Values estimated by a neural network for materials that may not exist.

Calculations on the NiSi2(110)/1L-GaSe contact with ML-r2SCAN+rVV10 with HSE06 band edges (remark: this method failed a lab check) yield a Schottky barrier to the conduction band of 1.31 eV.

With ML-r2SCAN+rVV10 with HSE06 band edges, we obtain for the Ir(111)/1L-BiOCl contact (remark: this method failed a lab check) a Schottky barrier to the conduction band of 0.27 eV.